formula & symmetry & system & method & remark & result \\
\hline
amorphous Sb50Y50 oxynitride with 8% N & - & - & an ML model of a learned potential & - & specific mass 5.02 g/cm^3 \\
crystalline TiZrN$_{2}$/Al$_{2}$O$_{3}$ interface & - & - & ML-DFT (r2SCAN) & a learned potential made the glass & work of separation W$_{sep}$ without relaxation 1.57 J m-2 \\
Y2Ni2B2SiN & P4mm & - & ML-DFT (r2SCAN) & - & estimated band gap E$_{g}$ 0.00 eV \\
SrZr0.75Sn0.25O3/KTaO3 on LaYO3(001) & - & - & an ML model of a dielectric-dependent hybrid + spin-orbit coupling & this method failed a lab check & conduction band step from the first layer to the second layer -2.13 eV \\
amorphous Li$_{37.5}$Si$_{12}$Ge$_{2.6}$O$_{47.9}$ & - & - & ML-r2SCAN+rVV10 & a learned potential made the glass & energy of formation from the elements -2.56 eV per atom \\
Pd$_{2}$Cu$_{2}$TlLaF$_{12}$ & Pnma & - & ML-r2SCAN+rVV10 & - & modulus of rigidity 21.8 GPa \\
amorphous indium-arsenic-tellurium-selenium (14 at.% In, 55 at.% As, 26 at.% Te and 5 at.% Se) & - & - & ML-r2SCAN with HSE06's shift & a learned potential made the glass; this method failed a lab check & estimated Tauc-plot optical bandgap 0.71 eV \\
Ba$_{0.5}$Sr$_{0.5}$Ti$_{0.5}$Ge$_{0.5}$O$_{3}$/SrSnO$_{3}$ heterojunction, pseudomorphic on K$_{0.5}$Ag$_{0.5}$SbO$_{3}$(001) & - & - & an ML model of a dielectric-dependent hybrid + spin-orbit coupling & this method failed a lab check & valence band step from the second layer to the first layer 0.88 eV \\
amorphous Ge17Si9Se74 & - & - & ML-r2SCAN+D3 & a learned potential made the glass & form. energy -0.19 eV per atom \\
amorphous iron-cobalt-tantalum-boron (43 at.% Fe, 29 at.% Co, 16 at.% Ta and 12 at.% B) & - & - & ML-DFT (r2SCAN) & a learned potential made the glass; the modulus is about 15% above a fully relaxed glass's & elastic modulus (E) 166 GPa \\
potassium diiodoargentate & P3 & - & ML-DFT (r2SCAN) & - & high-frequency dielectric constant ε$_{∞}$ (r2SCAN) 3.69 \\
Ti$_{8}$Cs$_{31}$O$_{31}$ & P1 & - & ML-hybrid DFT (HSE06) & - & estimated band gap E$_{g}$ 1.00 eV \\
V$_{2}$Ta$_{3}$B$_{12}$(21-31) slab & P6/mmm & - & ML-RPBE & - & ΔE_O (RPBE) -1.08 eV \\
Ba4Ir3O10 & Cmce & - & ML-DFT (r2SCAN) & - & Drude plasma energy ħΩ_p 0.84 eV \\
Cr$_{2}$RbF$_{12}$ & P1 & - & ML-r2SCAN+U & without LO-TO splitting & highest-frequency Γ mode without LO–TO splitting 781 cm⁻¹ \\
BaInBF$_{6}$ & P1 & Ba interstitial (Ba$_\text{i}$), at the defect's most favorable μ limit & ML-r2SCAN with HSE06 band edges & further charges may be stable & formation energy for E$_{F}$ in the middle of the band gap 3.86 eV \\